Surrogate-model predictions

compound; symmetry; case; method; result
α-quartz silicon(IV) oxide; P3_221; interstitial vanadium next to niobium at the silicon position; ML-predicted DFT-HSE06; binding energy of the complex for (Nb_Si-vanadium_i)²⁺ formed from Nb_Si⁺ + vanadium_i⁺ (> 0 is attractive) -0.4 eV
cubic calcium difluoride; -; lutetium–hafnium complex (Lu_Ca–Hf_Ca); ML-predicted DFT-HSE06; binding energy of the complex for (Hf_Ca-Lu_Ca)²⁺ formed from Hf_Ca⁺ + Lu_Ca⁺ (> 0 is attractive) -0.15 eV
beta-Ga2O3; C2/m; B on Ga's site next to interstitial Ga; ML-predicted DFT-HSE06; binding energy of the complex for EF at midgap (> 0 is attractive) 1.6 eV
germanium; -; zinc–tin complex (Zn_Ge–Sn_Ge); ML-DFT-HSE06; binding energy of the complex for (Sn_Ge-Zn_Ge)⁻ formed from Sn_Ge⁰ + Zn_Ge²⁻ + h⁺ (> 0 is attractive) 0.1 eV
monoclinic HfO2; P21/c; As on Hf's site next to Ba on Hf's site; surrogate DFT-HSE06; binding energy of the complex for (As_Hf-Ba_Hf)⁵⁻ formed from As_Hf³⁻ + Ba_Hf²⁻ (> 0 is attractive) -0.71 eV
monoclinic ZrO2; P21/c; interstitial Fe next to interstitial O; ML-DFT-HSE06; binding energy of the complex for (Fe_i-O_i)²⁺ formed from Fe_i²⁺ + O_i⁰ (> 0 is attractive) 0.36 eV
4H-carborundum; -; hydrogen–bismuth complex (H_i–Bi_C); ML-predicted DFT-HSE06; binding energy of the complex for EF at midgap (> 0 is attractive) 0.72 eV
sapphire (aluminum(III) oxide); -; carbon–zirconium complex (C_i–Zr_Al); ML-DFT-HSE06; binding energy of the complex for (Zr_Al-C_i)³⁺ formed from Zr_Al⁺ + C_i²⁺ (> 0 is attractive) -0.34 eV
wurtzite GaN; P63mc; Ag on Ga's site next to Mn on Ga's site; surrogate DFT-HSE06; binding energy of the complex for neutral defects (> 0 is attractive) 1.03 eV
anatase titanium(IV) oxide; -; rhenium–gallium complex (Re_Ti–Ga_Ti); ML-estimated DFT-HSE06; binding energy of the complex for neutral defects (> 0 is attractive) 2.98 eV
indium monophosphide; -; silicon–arsenic complex (Si_In–As_In); surrogate DFT-HSE06; binding energy of the complex for (As_In-Si_In)²⁺ formed from As_In⁺ + Si_In⁺ (> 0 is attractive) -0.18 eV
β-trisilicon tetranitride; -; strontium–sulfur complex (Sr_Si–S_N); surrogate DFT-HSE06; binding energy of the complex for (S_N-Sr_Si)⁰ formed from S_N⁺ + Sr_Si⁻ (> 0 is attractive) 1.57 eV
ordered Hf0.5Zr0.5O2; Pc; lithium–beryllium complex (Li_i–Be_Zr), an ordered alloy; surrogate DFT-HSE06; binding energy of the complex for neutral defects (> 0 is attractive) 5.34 eV
rutile tin(IV) oxide; P4_2/mnm; niobium–lanthanum complex (Nb_Sn–La_Sn); ML-predicted DFT-HSE06; binding energy of the complex for neutral defects (> 0 is attractive) 2.92 eV
elemental silicon; -; nickel–magnesium complex (Ni_i–Mg_Si); ML-DFT-HSE06; binding energy of the complex for (Mg_Si-Ni_i)⁰ formed from Mg_Si⁰ + Ni_i⁰ (> 0 is attractive) 1.2 eV
C; Fd-3m; interstitial Cr next to interstitial N; surrogate DFT-HSE06; binding energy of the complex for (Cr_i-N_i)⁻ formed from Cr_i⁰ + N_i⁻ (> 0 is attractive) 2.93 eV
aluminium nitride; -; yttrium–oxygen complex (Y_Al–O_N); ML-estimated DFT-HSE06; binding energy of the complex for (O_N-Y_Al)⁺ formed from O_N⁺ + Y_Al⁰ (> 0 is attractive) 0.54 eV
bixbyite In2O3; Ia-3; K on In's site next to Zn on In's site; surrogate DFT-HSE06; binding energy of the complex for (K_In-Zn_In)³⁻ formed from K_In²⁻ + Zn_In⁻ (> 0 is attractive) -0.51 eV
gallium monoarsenide; -; silicon–antimony complex (Si_As–Sb_Ga); surrogate DFT-HSE06; binding energy of the complex for (Sb_Ga-Si_As)⁺ formed from Sb_Ga²⁺ + Si_As⁻ (> 0 is attractive) 0.92 eV
indium gallium zinc oxide; P2/m; nitrogen–magnesium complex (N_i–Mg_Zn), an ordered alloy; ML-predicted DFT-HSE06; binding energy of the complex for (Mg_Zn-N_i)²⁺ formed from Mg_Zn⁰ + N_i²⁺ (> 0 is attractive) 0 eV
wurtzite beryllium monoxide; P6_3mc; vacancy–niobium complex (V_Be–Nb_Be); surrogate DFT-HSE06; binding energy of the complex for neutral defects (> 0 is attractive) 9.14 eV
zinc monoxide; -; nitrogen–carbon complex (N_O–C_O); ML-DFT-HSE06; binding energy of the complex for EF at the VBM (> 0 is attractive) 1.63 eV